{"compound": "monoclinic Tm2O5", "space_group": "#12", "method": "ML-r²SCAN+U+rVV10", "remark": "without LO-TO splitting", "top optical phonon [cm-1]": 1096}